ML estimates for known or invented materials (not first-principles results):

Calculations on cubic NaCl(110) grown on cubic Ca3BiN(110) with ML-r2SCAN+rVV10 yield a closest atomic contact across the interface of 2.52 Å.

Calculations on orthorhombic Rh2O3(100) grown on hexagonal perovskite Ba5Ta4O15(0001) with ML-r2SCAN+rVV10 yield a closest atomic contact across the interface of 2.12 Å.

With ML-r2SCAN+rVV10, we obtain for tetragonal Hf5Te4(110) grown on trigonal ThCu2P2(0001) a closest atomic contact across the interface of 2.60 Å.

Calculations on tetragonal InGaSb2(112) [zincblende (110)] grown on trigonal BaZnO2(0001), lattice match 2 with ML-r2SCAN+rVV10 yield a closest atomic contact across the interface of 1.88 Å.